the β-Al$_{0.75}$In$_{0.25}$GaO$_{3}$–β-Al$_{0.5}$Ga$_{1.5}$O$_{3}$ heterointerface, (010) orientation, at the in-plane lattice constant of β-Al$_{0.25}$Ga$_{1.75}$O$_{3}$ was studied in an ML model of a dielectric-dependent hybrid + SOC (remark: this method failed a lab check), where its CBO (β-Al$_{0.5}$Ga$_{1.5}$O$_{3}$ relative to β-Al$_{0.75}$In$_{0.25}$GaO$_{3}$) equals -0.02 eV.

the In$_{0.1875}$Al$_{0.0625}$Ga$_{0.75}$As–Hg$_{0.6875}$Zn$_{0.3125}$S heterointerface, (110) orientation, at the in-plane lattice constant of GaP$_{0.3125}$Sb$_{0.6875}$ was studied in ML-HSE06 + SOC (remark: this method failed a lab check), where its VBO (In$_{0.1875}$Al$_{0.0625}$Ga$_{0.75}$As relative to Hg$_{0.6875}$Zn$_{0.3125}$S) equals 0.78 eV.

The (110) surface of SrPd4Cu5Zn4 [I4/mcm] was studied in ML-DFT-r2SCAN, where its vacuum work function equals 3.50 eV.

CoFe$_{3}$V$_{2}$(PO$_{4}$)$_{6}$ [P1] was studied in ML-r2SCAN+U and HSE06, where its electronic contribution to the dielectric constant equals 3.42.

The N$_\text{O}$ defect in BaSrYSbO$_{6}$ [Fm$\bar{3}$m] (under the most favorable growth conditions for the defect) was studied in ML-r2SCAN with HSE06 band edges (remark: further charges may be stable), where its defect formation energy at mid-gap equals 2.53 eV.

non-crystalline Si$_{0.76}$Al$_{0.17}$La$_{0.07}$O$_{1.88}$ was studied in ML-DFT-r2SCAN (remark: a learned potential made the glass), where its formation energy per atom equals -3.00 eV/atom.

Within ML-DFT-r2SCAN, a La$_{3}$AlSe$_{6}$(021) slab [Cmc2$_{1}$] is found to have an ionisation energy of 5.19 eV.

Within ML-r2SCAN with HSE06's shift, amorphous Ge11Sb89 (remark: a learned potential made the glass; this method failed a lab check) is found to have a predicted optical band gap (Tauc) of 0.35 eV.

The Va$_\text{Ni}$ defect in Sr$_{2}$NiTeO$_{6}$ [C2/m] was studied in ML-r2SCAN with HSE06 band edges (remark: further charges may be stable), where its E(+/0) - E$_{VBM}$ equals 0.71 eV.

Within ML-HSE06 + SOC, the In$_{0.3125}$Ga$_{0.6875}$As–Al$_{0.6875}$Ga$_{0.3125}$As heterointerface, (001) orientation, at the in-plane lattice constant of InP (remark: this method failed a lab check) is found to have a VBO (In$_{0.3125}$Ga$_{0.6875}$As relative to Al$_{0.6875}$Ga$_{0.3125}$As) of 0.28 eV.

Within ML-DFT-r2SCAN, NiAl on Ga2AsSb(110) is found to have an areal energy density of the interface of 1.20 J m⁻².

Within ML-DFT-r2SCAN, non-crystalline In$_{0.57}$Hf$_{0.27}$W$_{0.16}$O$_{1.875}$ (remark: a learned potential made the glass) is found to have a low-frequency dielectric constant of 17.2.

Within ML-MS2, Ru$_{2}$GaAs [P2$_{1}$] is found to have a predicted energy band gap of 0.00 eV.

Within ML-DFT-HSE06, the K$_\text{Ba}$ defect in Ba$_{6}$Sc$_{2}$Al$_{4}$O$_{15}$ [Cc] (remark: further charges may be stable) is found to have an E(0/-) - E$_{VBM}$ of 0.57 eV.

CH$_{6}$N$_{5}$NaO$_{3}$ [C2/c] was studied in ML-r2SCAN+rVV10, where its electron effective mass m* equals 7.7 mₑ.

NbSiCuIn [F$\bar{4}$3m] was studied in ML-DFT-r2SCAN, where its E$_{form}$ equals -0.04 eV/atom.

Within ML-r2SCAN+rVV10, amorphous Hf56Al28Ti16 oxide (remark: a learned potential made the glass) is found to have a formation energy per atom of -3.53 eV/atom.

Within ML-DFT-r2SCAN, a Ti$_{2}$Pd contact on diamond (111) is found to have an areal energy density of the interface of 2.29 J m⁻².

Within ML-DFT-r2SCAN, Li4Ag11Al [I4/mmm] is found to have a plasma frequency ω$_{p}$ of 6.72 eV.

non-crystalline B$_{0.72}$Ta$_{0.28}$O$_{1.78}$ was studied in ML-r2SCAN+rVV10 (remark: a learned potential made the glass), where its formation energy per atom equals -2.66 eV/atom.

Within ML-r2SCAN+rVV10, non-crystalline N$_{0.58}$Si$_{0.29}$H$_{0.13}$ (density 2.864 g/cm³) (remark: a learned potential made the glass) is found to have a modulus of elasticity of 252 GPa.

Within ML-DFT-r2SCAN, a PrZr$_{2}$Y(20$\bar{1}$) slab [C2/m] is found to have a vacuum work function of 3.17 eV.

a Ba$_{3}$Al$_{4}$O$_{9}$(1$\bar{1}$0) slab [P$\bar{1}$] was studied in an ML model of the study of adsorption in HSE06+D4 (starting from r2SCAN's structures), where its HSE06-D4 adsorption energy of OH equals 0.85 eV.

a film of cubic CdSe (110) on hexagonal ZnO (10$\bar{1}$0) was studied in ML-r2SCAN+rVV10 (remark: this method failed a lab check), where its separation work equals 0.78 J m⁻².